Task: estimate the ML-r2SCAN meta-GGA result for the largely disordered Hf3Ca/amorphous ZrO2 interface (remark: a learned potential made the glass; this method failed a lab check).
Answer: effective work function of the metal on the dielectric 3.50 eV

Q: What does ML-r2SCAN meta-GGA give for the PbTa/amorphous HfSiO4 interface (remark: a learned potential made the glass; this method failed a lab check)?
A: The effective work function of the metal on the dielectric is 4.41 eV.

Q: What does ML-r2SCAN meta-GGA give for the AlMn/amorphous HfO2 interface (remark: a learned potential made the glass; this method failed a lab check)?
A: The effective work function of the metal on the dielectric is 3.52 eV.

Task: estimate the ML-r2SCAN meta-GGA result for crystalline AgCd on amorphous HfSiO4 (remark: a learned potential made the glass; this method failed a lab check).
Answer: effective work function of the metal on the dielectric 4.30 eV

Q: What does ML-r2SCAN meta-GGA give for the Ti3Sr/amorphous Al2O3 interface (remark: a learned potential made the glass; this method failed a lab check)?
A: The effective work function of the metal on the dielectric is 3.22 eV.

Q: What does ML-r2SCAN meta-GGA give for the crystalline HfWC2/amorphous SiO2 interface (remark: a learned potential made the glass; this method failed a lab check)?
A: The effective work function of the metal on the dielectric is 3.88 eV.

Q: What does ML-r2SCAN meta-GGA give for the crystalline OsMoN2/amorphous ZrO2 interface (remark: a learned potential made the glass; this method failed a lab check)?
A: The effective work function of the metal on the dielectric is 4.20 eV.

Task: estimate the ML-r2SCAN meta-GGA result for Hf3Ca on amorphous SiO2 (remark: a learned potential made the glass; this method failed a lab check).
Answer: effective work function of the metal on the dielectric 2.99 eV

Task: estimate the ML-r2SCAN meta-GGA result for AgMn on amorphous HfO2 (remark: a learned potential made the glass; this method failed a lab check).
Answer: effective work function of the metal on the dielectric 3.94 eV

Task: estimate the ML-r2SCAN meta-GGA result for the crystalline Ni3VC4/amorphous HfO2 interface (remark: a learned potential made the glass; this method failed a lab check).
Answer: effective work function of the metal on the dielectric 4.43 eV

Task: estimate the ML-r2SCAN meta-GGA result for largely disordered Al3Cd on amorphous HfO2 (remark: a learned potential made the glass; this method failed a lab check).
Answer: effective work function of the metal on the dielectric 3.47 eV

Task: estimate the ML-r2SCAN meta-GGA result for Sb3Pt on amorphous HfSiO4 (remark: a learned potential made the glass; this method failed a lab check).
Answer: effective work function of the metal on the dielectric 4.80 eV

Task: estimate the ML-r2SCAN meta-GGA result for the V3Sr/amorphous HfO2 interface (remark: a learned potential made the glass; this method failed a lab check).
Answer: effective work function of the metal on the dielectric 3.28 eV

Task: estimate the ML-r2SCAN meta-GGA result for the crystalline NbZrC2/amorphous SiO2 interface (remark: a learned potential made the glass; this method failed a lab check).
Answer: effective work function of the metal on the dielectric 3.89 eV

Task: estimate the ML-r2SCAN meta-GGA result for crystalline RuTa on amorphous Al2O3 (remark: a learned potential made the glass; this method failed a lab check).
Answer: effective work function of the metal on the dielectric 4.24 eV

Task: estimate the ML-r2SCAN meta-GGA result for the crystalline CrTi/amorphous ZrO2 interface (remark: a learned potential made the glass; this method failed a lab check).
Answer: effective work function of the metal on the dielectric 3.58 eV